According to ML-DFT (r2SCAN), Ag2Ir2Ga (space group No. 71) has a ħω_p (max) of 6.52 eV.
According to ML-DFT (r2SCAN), NiMgIn5 (space group No. 123) has a ħω_p (max) of 7.08 eV.